Estimates, from a fitted model

Actually the ML-estimated direct energy gap of B0.9Ga0.1As is 2.48 eV.